triclinic C18H15N3O4 (P-1) by ML-r2SCAN+rVV10 -> hole effective mass m_h* 10 m₀
monoclinic Mg4Nb2O12Te (C2) by ML-r2SCAN meta-GGA -> hole effective mass m_h* 5 m₀
hexagonal Li6O4Sr (P6_3mc) by ML-r2SCAN meta-GGA -> hole effective mass m_h* 3.1 m₀
orthorhombic BeCdHgTe4Zn (Cmmm) by ML-r2SCAN+rVV10 -> hole effective mass m_h* 0.5 m₀
TiAs2O7 (I41cd) by ML-r2SCAN meta-GGA -> hole effective mass m_h* 3 m₀
Fr4Mn4Cl5OF8 (Amm2) by ML-r2SCAN+U -> hole effective mass m_h* 5 m₀
cubic CrNpO6Ra2 (Fm-3m) by ML-r2SCAN+U -> hole effective mass m_h* 5 m₀
tetragonal lithium cyanamide (I4/mmm) by ML-r2SCAN meta-GGA -> hole effective mass m_h* 1.9 m₀
monoclinic AgBiO6Sr3 (C2/c) by ML-r2SCAN meta-GGA -> hole effective mass m_h* 4 m₀
CdBiClO6 (P-31c) by ML-r2SCAN meta-GGA -> hole effective mass m_h* 1.5 m₀
hexagonal Al4BaCs3GeH13 (P6_3/mmc) by ML-r2SCAN meta-GGA -> hole effective mass m_h* 2.6 m₀
orthorhombic ordered Sr1.5Ca1.5MoN4 (P2_12_12_1) by ML-r2SCAN meta-GGA -> hole effective mass m_h* 10 m₀
trigonal Al5B6O18Rh (P-3) by ML-r2SCAN meta-GGA -> hole effective mass m_h* 8 m₀
monoclinic CuO6TeZn2 (P2_1/c) by ML-r2SCAN meta-GGA -> hole effective mass m_h* 7 m₀
C12H13AsO2 (P21) by ML-r2SCAN+rVV10 -> hole effective mass m_h* 8 m₀
orthorhombic O4V2Zr (Cmmm) by ML-r2SCAN+U -> hole effective mass m_h* 5 m₀
Na2Se2O7 (C2/c) by ML-r2SCAN meta-GGA -> hole effective mass m_h* 12 m₀
monoclinic GeHgK2S4 (C2/c) by ML-r2SCAN+rVV10 -> hole effective mass m_h* 1.7 m₀
monoclinic K3Sb3Ti (C2/m) by ML-r2SCAN+rVV10 -> hole effective mass m_h* 1.2 m₀
Cu2SnPS4F (C2) by ML-r2SCAN+rVV10 -> hole effective mass m_h* 1.0 m₀
tetragonal CsF3Ge (P4/ncc) by ML-r2SCAN+rVV10 -> hole effective mass m_h* 1.3 m₀
Lu2O(CO3)2 (P42/m) by ML-r2SCAN+rVV10 -> hole effective mass m_h* 4 m₀
monoclinic BiLaNi2O10P2 (P2_1/m) by ML-r2SCAN+U -> hole effective mass m_h* 7 m₀
hexagonal BaCa2In6O12 (P-6) by ML-r2SCAN meta-GGA -> hole effective mass m_h* 6 m₀